Estimates from a network trained on simulations for real and hypothetical materials (not calculations).

ML-DD-RSH-CAM run on K2LiGaAs2 [Cmce], As vacancy (remark: further charges may be stable) finished: acceptor level (-1/0) above Ev = 1.7 eV